Ag₂Na₄SbP [Amm2] | ML-r2SCAN shifted to the HSE06 gap | direct-transition absorption onset at α = 1 × 10⁴ cm⁻¹ 1.5 eV
TiHf₇Th₁₄O₄₄ [P1] | ML-r2SCAN shifted to the HSE06 gap | direct-transition absorption onset at α = 1 × 10⁴ cm⁻¹ 5.2 eV
In₃Dy₃Rb₂O₁₀ [R3̄] | ML-r2SCAN shifted to the HSE06 gap | direct-transition absorption onset at α = 1 × 10⁴ cm⁻¹ 4.3 eV
Zn₄Li₃As₂P₃O₁₈ [Imma] | ML-r2SCAN shifted to the HSE06 gap | direct-transition absorption onset at α = 1 × 10⁴ cm⁻¹ 5.4 eV
Lu₁₀H₁₃F₂N₃O₄ [P1̄] | ML-r2SCAN+rVV10 shifted to the HSE06 gap | direct-transition absorption onset at α = 1 × 10⁴ cm⁻¹ 3.6 eV
C₁₂H₈N₄S [C2/c] | ML-r2SCAN+rVV10 shifted to the HSE06 gap | direct-transition absorption onset at α = 1 × 10⁴ cm⁻¹ 3.2 eV
HfMnCa₂O₆ [Fm3̄m] | ML-r2SCAN+U shifted to the HSE06 gap | direct-transition absorption onset at α = 1 × 10⁴ cm⁻¹ 4.0 eV
Sn₅Mn₅Br₁₂F₈ [P6₃/mmc] | ML-r2SCAN+U+rVV10 shifted to the HSE06 gap | direct-transition absorption onset at α = 1 × 10⁴ cm⁻¹ 3.5 eV
GaAsH₉C₃Cl₃O [Cc] | ML-r2SCAN+rVV10 shifted to the HSE06 gap | direct-transition absorption onset at α = 1 × 10⁴ cm⁻¹ 5.6 eV
TlLiNa₂Br₄ [Cmcm] | ML-r2SCAN shifted to the HSE06 gap + spin-orbit coupling | direct-transition absorption onset at α = 1 × 10⁴ cm⁻¹ 4.6 eV
CrZnMnSeO₆ [P4] | ML-r2SCAN+U shifted to the HSE06 gap | direct-transition absorption onset at α = 1 × 10⁴ cm⁻¹ 3.6 eV
KAgZnSe2 [P2/c] | ML-r2SCAN+rVV10 shifted to the HSE06 gap | direct-transition absorption onset at α = 1 × 10⁴ cm⁻¹ 2.9 eV
Pa₃BiO₉ [P2₁/m] | ML-r2SCAN shifted to the HSE06 gap | direct-transition absorption onset at α = 1 × 10⁴ cm⁻¹ 4.4 eV
CuZr₂ErAs₃O₉ [P1̄] | ML-r2SCAN shifted to the HSE06 gap | direct-transition absorption onset at α = 1 × 10⁴ cm⁻¹ 2.1 eV
SnY₂Te₄ [C2/m] | ML-r2SCAN+rVV10 shifted to the HSE06 gap | direct-transition absorption onset at α = 1 × 10⁴ cm⁻¹ 1.5 eV
Ho₃NS₃ [C2/c] | ML-r2SCAN shifted to the HSE06 gap | direct-transition absorption onset at α = 1 × 10⁴ cm⁻¹ 3.2 eV
Ca₆H₄MoN₆O₈Zn₂ [I4̄2m] | ML-r2SCAN+rVV10 shifted to the HSE06 gap | direct-transition absorption onset at α = 1 × 10⁴ cm⁻¹ 4.0 eV
IrYH₆ [R3̄m] | ML-r2SCAN shifted to the HSE06 gap + spin-orbit coupling | direct-transition absorption onset at α = 1 × 10⁴ cm⁻¹ 3.4 eV
Bi₂KRb₂Br₉ [P3̄m1] | ML-r2SCAN shifted to the HSE06 gap + spin-orbit coupling | direct-transition absorption onset at α = 1 × 10⁴ cm⁻¹ 2.3 eV
ScFrPo₂ [P6₃/mmc] | ML-r2SCAN shifted to the HSE06 gap + spin-orbit coupling | direct-transition absorption onset at α = 1 × 10⁴ cm⁻¹ 1.1 eV
ScRb₃As₂ [Ibam] | ML-r2SCAN+rVV10 shifted to the HSE06 gap | direct-transition absorption onset at α = 1 × 10⁴ cm⁻¹ 1.9 eV
Rb2ZnTe2 [Ibam] | ML-r2SCAN+rVV10 shifted to the HSE06 gap | direct-transition absorption onset at α = 1 × 10⁴ cm⁻¹ 3.2 eV
ZrCa₂N₃ [C2/c] | ML-r2SCAN shifted to the HSE06 gap | direct-transition absorption onset at α = 1 × 10⁴ cm⁻¹ 2.1 eV
Cs4Rb12Tl2Zn6O15 [P42/m] | ML-r2SCAN shifted to the HSE06 gap | direct-transition absorption onset at α = 1 × 10⁴ cm⁻¹ 3.2 eV